Estimates for ideal, clean interfaces

| formula | functional | remark | work of separation [J m⁻²] |
|---|---|---|---|
| P63/mmc Nb2GaC(0001) on Im-3m W(111) | ML-r2SCAN+rVV10 | - | 4.97 |
| PrHg(100) (Pm-3m)/TaN(100) (Fm-3m) | ML-r2SCAN+rVV10 | - | 2.06 |
| W(110) (Im-3m)/MnIr(101) (P4/mmm) | ML-r2SCAN+rVV10 | - | 4.99 |
| Bi(01-12) (R-3m)/MgV2O6(001) (C2/m) | ML-r2SCAN+rVV10 | this method failed a lab check: work of separation | 0.28 |
| BaAgP(10-12) (P63/mmc)/RbYS2(10-14) (R-3m) | ML-r2SCAN+rVV10 | - | 0.68 |
| Fd-3m Bi2Ir2O7(100) on Pm-3m HoHg(100) | ML-r2SCAN+rVV10 | - | 4.89 |
| P63/mmc C(0001) on I4/mmm Th2N2Te(102) | ML-r2SCAN+rVV10 | this method failed a lab check: work of separation | 0.39 |
| Y(0001) on CeO2(111) (fluorite structure) | ML-r2SCAN+rVV10 | this method failed a lab check: a work of adhesion's change between two substrates | 3.07 |